Be3Ge2SiAs6 (#43)
functional: ML-HSE06 with spin-orbit coupling where it matters, averaged at 300 K, over all directions
HSE06 mean hole effective mass mh*: 0.33 m0